Estimated by a model fitted to DFT

V2GaC(0001) on top of ZnGa2S4(100)
functional: estimated r2SCAN+rVV10
remark: this method failed a lab check: work of separation
separation work: 2.7 J/m2